Output of a DFT surrogate for possibly hypothetical materials:

Calculations on LiRb3Br4 (Pmmn) with ML-r²SCAN+rVV10 yield a hole mass of 3.5 m₀. With ML-r²SCAN+U, we obtain for MoSc3Na4O8 (R-3m) a hole mass of 4.1 m₀. With ML-r²SCAN, we obtain for AgF3 (silver(III) fluoride) (Im-3) a hole mass of 0.58 m₀. With ML-r²SCAN+rVV10, we obtain for C12H14O5S (P-1) a hole mass of 9.0 m₀.